A fitted model's guesses for known or invented materials (not simulated directly):

Calculations on a Sn(100) contact to monolayer MoTe2 with ML-r²SCAN+rVV10 with HSE06 band edges (remark: this method failed a lab check) yield an n-type Schottky barrier height of 0.6 eV.
Calculations on Mo3B2(100) with a Li(110) overlayer with ML-r²SCAN+rVV10 (remark: this method failed a lab check) yield an interface separation energy of 2.6 J m⁻².
With ML-r2SCAN meta-GGA, we obtain for an amorphous SiO2/HfO2 stack with an oxide layer whose cations are 75% lanthanum and 25% bismuth (remark: a learned potential made the glass; this method failed a lab check; the HfO2 is largely crystalline) a threshold voltage shift of -0.71 V.
With ML-r²SCAN+rVV10, we obtain for amorphous Al67Co33 oxide (remark: a learned potential made the glass) a gravimetric density of 3.9 g/cm³.
With ML-r²SCAN with hybrid band edges, we obtain for amorphous Hf0.7Sn0.3O1.71N0.19 on GaAs (remark: a learned potential made the glass; this method failed a lab check) a barrier height for electrons going from GaAs to Hf0.7Sn0.3O1.71N0.19 of 0.8 eV.
Calculations on amorphous Ge64Y30Ta6 oxide with ML-r²SCAN+rVV10 (remark: a learned potential made the glass) yield a formation energy per atom (E_form) of -2.4 eV atom⁻¹.
With ML-r²SCAN+rVV10, we obtain for a VSe2 contact to monolayer WSi2N4 a work of adhesion W_adh for rigid separation of 0.3 J m⁻².
With ML-r2SCAN meta-GGA, we obtain for an isolated Sn impurity in Ru (P6_3/mmc, #194) a solution energy referenced to the solute's elemental chemical potential of 0.8 eV.
Calculations on the (001) surface plane of FeCl3 (I-42m, #121) (from the bulk band edges) with ML-HSE06 hybrid DFT yield an E_vac − E_VBM of 8.8 eV.
With ML-r²SCAN+rVV10 with HSE06 band edges, we obtain for Cr(110)/BaWO4(001) an n-type Schottky barrier height of 1.5 eV.
Calculations on the (100) surface of C4H8ErNO8 (P21) with ML-r2SCAN meta-GGA (remark: 4f levels left out) yield an E_vac − E_VBM of 6.8 eV.
Calculations on AlLaSrO4 (Cmcm, #63) with ML-HSE06 hybrid DFT yield an electronic dielectric constant of 3.8.
Calculations on Pb on Bi's site in BiCuS2 (Pnma) (in the growth that favours it most) with ML-r²SCAN+rVV10 with HSE06 band edges (remark: further charges may be stable) yield a defect formation enthalpy with the Fermi energy at midgap of 0.3 eV.
Calculations on Al4CoSr2 (Amm2, #38) with ML-r2SCAN meta-GGA yield an ωp of 2.7 eV.
With ML-r2SCAN meta-GGA, we obtain for the Ti2In5/InGaP2(001) interface an energy per unit interface area of 0.5 J m⁻².
With ML-r2SCAN meta-GGA, we obtain for the (201) surface plane of RuP3 (Pnma, #62) a WF of 5.0 eV.